Neither calculated nor measured, every value below is a machine-learned model's estimate of what the named method would find. Some random noise has been added.

Note that the ML-estimated r2SCAN+rVV10 interfacial work of separation (both surfaces relaxed, impurity retained by the one that binds it more strongly) for Co(0001) on B-type pentoxide-type Ta2O5(100) with 0.53 ML of Cl where the two meet (remark: this method failed a lab check: a work of adhesion's change between two substrates) is 0.39 J/m².
Question: For Ta2C(01-11) (anti-CdI2 structure) covered first with an amount of Cl equivalent to 0.75 ML and then with W(110) (remark: this method has passed no lab check, and failed one on pairs that react), what is the relaxed work of separation (cost per unit area of detaching the film, with the impurity on the more favourable face) in ML-estimated r2SCAN+rVV10? Answer: about 1.5 J/m².
Evaluating the film-substrate work of separation (including relaxation, with the impurity remaining on the surface where it is more stable) for Ag(111) on SrO-ended cubic perovskite-type SrTiO3(001) with 1.3e15 O atoms per square centimetre between them (remark: not checked against measurements) with ML-estimated r2SCAN gives 0.90 J/m2.
The predicted film-substrate work of separation (including relaxation, with the impurity remaining on the surface where it is more stable) for a layer of La(001) on a substrate of Nb2C(01-11) (anti-CdI2 structure) with 12.2 atoms of Cr per square nanometre sandwiched between them (remark: not checked against measurements), using ML-estimated r2SCAN, is 2.9 J/m².
The ML-estimated r2SCAN functional places the work of separation (relaxed, with the impurity staying on whichever surface gives the lower energy) for an overlayer of Au(111) on NbSi2(11-21) (C40 structure) with 4.3e14 F atoms per square centimetre at the buried interface (remark: not checked against measurements) at about 1.0 J/m².
Question: For the Ru(0001)-on-B-ended aluminium diboride-type ScB2(11-21) interface carrying B at 2/3 monolayer coverage (remark: not checked against measurements), what is the work of separation (relaxed separated slabs minus the joined interface, per unit area, with the impurity on its preferred side) in ML-estimated r2SCAN? Answer: 3.7 J/m².
In the ML-estimated r2SCAN+rVV10 description of B-ended YB2(0001) (aluminium diboride structure) coated with NiAl(110), with 6.4 atoms of F per square nanometre at the boundary (remark: this method has passed no lab check, and failed one on pairs that react), the relaxed adhesion energy (work per area to split the interface, minimized over which surface keeps the impurity) is 2.0 J/m².
Entry for a layer of Ru(0001) on a substrate of rock salt-type MgO(110) with O at 7.2 atoms per nm² sandwiched between them (remark: this method failed a lab check: a work of adhesion's change between two substrates): ML-estimated r2SCAN+rVV10 relaxed separation work (lower of the values for leaving the impurity on the film or on the substrate) = about 1.3 J/m².
With ML-estimated r2SCAN, the work of separation for Sn(100) deposited over a sheet density of 1.1e15 Cl atoms per cm² on Ni2Si(210) (Co2Si structure) (remark: not checked against measurements) is 0.1 J/m².
In ML-estimated r2SCAN+rVV10, the relaxed work of separation associated with Ir(111) on MoB2(01-12) (rhombohedral MoB2 structure) with 5.8 N atoms per square nanometre trapped beneath the film (remark: this method has passed no lab check, and failed one on pairs that react) is 2.8 J/m².
Going by ML-estimated r2SCAN+rVV10, the relaxed work of separation (impurity left on the energetically preferred surface) for an interface holding H impurities at 5.9e14 cm⁻² between W(110) and Hf-ended HfB2(0001) (aluminium diboride structure) (remark: this method has passed no lab check, and failed one on pairs that react) should be 4.08 J/m².
Evaluating the interfacial work of separation (both surfaces relaxed, impurity retained by the one that binds it more strongly) for an overlayer of Fe(110) on rutile-type ZnF2(110) with 4.8e14 atoms/cm² of Cl at the buried interface (remark: this method failed a lab check: a work of adhesion's change between two substrates) with ML-estimated r2SCAN+rVV10 gives 0.5 J/m².
Our ML-estimated r2SCAN estimate of the relaxed work of adhesion for the interface between Pd(001) and W-ended W2B(001) (CuAl2 structure) containing N at 0.44 monolayer coverage (remark: not checked against measurements) is 2.5 J/m².
The value we adopt for the ML-estimated r2SCAN+rVV10 relaxed work of separation (impurity left on the energetically preferred surface) of a layer of Cu(111) on a substrate of TiSi-ended Ti5Si3(10-11) (Mn5Si3 structure) with H impurities at 4.1e14 cm⁻² sandwiched between them (remark: this method has passed no lab check, and failed one on pairs that react) is 2.8 J/m2.
